Calculated results with some random noise added

According to approximate HSE06, the Ta_Hf-Zr_Hf complex in polar orthorhombic HfO2 (remark: some electrons of Ta_Hf–Zr_Hf(-4) may be the host's own; some electrons of Ta_Hf(-4) may be the host's own) has a complex binding energy, Ta_Hf(-4) + Zr_Hf(0) → Ta_Hf–Zr_Hf(-4) of -0.19 eV.